Machine-learning estimates, not calculations

Q: What does estimated DFT-HSE06 give for a complex of an arsenic substitutional on sulfur and a nitrogen interstitial defect in 2H-MoS2?
A: The complex binding energy (isolated defects minus complex) for (As_S–N_i)^{+} formed from As_S^{0} + N_i^{+} is 0.75 eV.

Q: What does estimated DFT-HSE06 give for a complex of a tellurium substitutional on arsenic and an oxygen interstitial defect in zincblende GaAs?
A: The complex binding energy (isolated defects minus complex) for (Te_As–O_i)^{+} formed from Te_As^{+} + O_i^{0} is 0.05 eV.

Task: estimate the ML-estimated DFT-HSE06 result for Hf on Y's site next to Mg on Y's site in cubic Y2O3 (space group Ia-3).
Answer: complex binding energy (isolated defects minus complex) for neutral defects 4.64 eV

Q: What does ML-DFT-r2SCAN give for migration of the nitrogen interstitial in hcp Co (space group P63/mmc)?
A: The migration barrier is 1.23 eV.

Q: What does surrogate DFT-HSE06 give for N on O's site next to interstitial vanadium (V, which isn't a vacancy) in rutile GeO2 (space group P42/mnm) (remark: shallow levels aren't counted)?
A: The charge-state transition level (2+/+) referenced to the VBM is 2.46 eV.

Task: estimate the estimated DFT-HSE06 result for a complex of a boron substitutional on beryllium and a rhenium substitutional on beryllium in wurtzite BeO (space group P63mc).
Answer: complex binding energy (isolated defects minus complex) for (B_Be–Re_Be)^{3+} formed from B_Be^{+} + Re_Be^{2+} -1.12 eV

Q: What does ML-estimated DFT-r2SCAN give for migration of the iodine interstitial in ordered crystalline InGaZnO4 (space group P2/m) (charge state +1)?
A: The migration barrier is 0.74 eV.

Task: estimate the ML-estimated DFT-HSE06 result for a complex of an arsenic substitutional on titanium and a sodium interstitial defect in anatase TiO2 (space group I41/amd) (remark: shallow levels aren't counted).
Answer: charge-state transition level (2+/0) referenced to the VBM 3.22 eV